Crystal & Space group & System & Method & Remark & Result \\
\hline
Pt2Sr2Ba & R-3m, No. 166 & - & ML-r2SCAN meta-GGA & - & heat of formation -0.74 eV atom⁻¹ \\
crystalline MoZrC2 in contact with ZrO2 & - & - & ML-r2SCAN meta-GGA & a learned potential made the glass & W_sep (unrelaxed) 1.95 J/m² \\
melt-quenched amorphous SnZrAlLaON (18.8 at.% Sn, 13 at.% Zr, 5.4 at.% Al, 1.1 at.% La, 38.2 at.% O and 23.4 at.% N) & - & - & ML-r2SCAN meta-GGA & a learned potential made the glass & static k value 21.8 \\
Zn2Pt4Ag3 & C2/m, No. 12 & - & ML-r2SCAN meta-GGA & - & estimated band gap E_g 0.00 eV \\
amorphous Al51Zn27Ta13Ga9 oxide & - & - & ML-r2SCAN+rVV10 & a learned potential made the glass & Young modulus 121 GPa \\
Ir(001) in contact with B-terminated aluminium diboride-structured NbB2(0001) & - & - & ML-r2SCAN+rVV10 & this method failed a lab check & work of separation (WoS) 5.23 J/m² \\
Ge3P4 & P6_3/m, No. 176 & germanium-on-phosphorus antisite & ML-r2SCAN with HSE06 band edges & further charges may be stable & ε(0/+) − E_v 0.28 eV \\
SrSnF6 & Fm-3m & (111) surface & ML-r2SCAN meta-GGA & - & ionisation energy 9.17 eV \\
Ti4SiB7 & P-3m1 & - & ML-r2SCAN meta-GGA & - & rigidity modulus 213 GPa \\
amorphous Sb51Se46S3 & - & - & ML-r2SCAN with HSE06's shift & a learned potential made the glass; this method failed a lab check & estimated optical band gap (Tauc) 0.90 eV \\
double perovskite Ca3WO6(010)/cubic La2Hf2O7(110) & - & - & ML-r2SCAN+rVV10 with HSE06 band edges & - & ΔE_v (film relative to the substrate) -0.40 eV \\
Sc8ZnGa2 & C2/m & - & ML-r2SCAN meta-GGA & - & Drude plasma frequency 1.44 eV \\